Within ML-r²SCAN, the monoclinic Ba2Ca(O2)3 (11-1) surface [C2/c] is found to have a VBM depth below vacuum of 3.87 eV.
the VIr–F-terminated diamond(111) interface was studied in ML-r²SCAN, where its interface energy E_int equals -2.76 J/m^2.